tetragonal CuInSe₂ (101) on a hexagonal InGaO₃ (0001) substrate was studied in ML-r²SCAN+rVV10 (remark: this method failed a lab check), where its ideal work of separation (W_sep) equals 0.76 J/m2.

melt-quenched amorphous Si–Al–O–N (26.1 at.% Si, 11.2 at.% Al, 50.2 at.% O and 12.5 at.% N) was studied in ML-r²SCAN (remark: a learned potential made the glass), where its static dielectric constant ε0 equals 5.83.

Within ML-r²SCAN+rVV10 with HSE06 band edges, monolayer MoSe2 on Bi(0001) (remark: this method failed a lab check) is found to have an n-type Schottky barrier height of 0.30 eV.

α-In₂Se₃ monolayer (octahedral In down) in contact with PdBi₂ was studied in ML-r²SCAN+rVV10, where its unrelaxed interfacial cleavage energy equals 0.49 J/m2.

Within ML-r²SCAN, an isolated Zn solute atom in Rh is found to have a heat of solution with respect to the pure elemental solute of -0.59 eV.

An isolated Ir solute atom in As [R3̄m, rhombohedral] was studied in ML-r²SCAN+rVV10, where its heat of solution with respect to the pure elemental solute equals 0.51 eV.

Zirconium incorporated on the lanthanum sublattice in LaMg₃Bi₃ [R3̄, rhombohedral] was studied in ML-r²SCAN+rVV10 with HSE06 band edges (remark: further charges may be stable), where its (+/0) CTL above the VBM equals 0.49 eV.

SrAlO₂(OH) [P2₁/c, monoclinic] was studied in ML-r²SCAN, quasi-harmonic to first order, where its direction-averaged linear expansion coefficient αL(300 K) computed with the r2SCAN functional equals 10.2 ×10⁻⁶ K⁻¹.

Within ML-HSE06, Tl₆PtTe₃S₂ [P4̄, tetragonal] is found to have an estimated band gap of 0.40 eV.

Within ML-r²SCAN with HSE06 band edges, nitrogen incorporated on the oxygen sublattice in Mg₃CuO₄ [P4̄3m, cubic] (remark: further charges may be stable) is found to have a (0/-) CTL above the VBM of 2.38 eV.

RbSrAsO₄ [P6₁, hexagonal] was studied in ML-HSE06, where its estimated band gap equals 5.69 eV.

Within ML-r²SCAN, AgZn₂GaS₄ [I4̄, tetragonal] is found to have a r2SCAN electronic dielectric constant of 5.87.

Within an ML model of a learned potential, melt-quenched amorphous Si–La–O (19.8 at.% Si, 16.2 at.% La and 64 at.% O) is found to have a density ρ of 4.31 g/cm^3.

Within ML-HSE06, carbon incorporated on the nitrogen sublattice in MgSiN₂ [I4̄2d, tetragonal] (remark: further charges may be stable) is found to have a (0/-) CTL above the VBM of 2.25 eV.

Within ML-r²SCAN+rVV10 with HSE06 band edges, a CuZn (110) coating on orthorhombic perovskite-type LaScO₃ (010) is found to have an n-type Schottky barrier height of 3.01 eV.

Ag4Zn [Immm] was studied in ML-r²SCAN, where its estimated band gap equals 0.00 eV.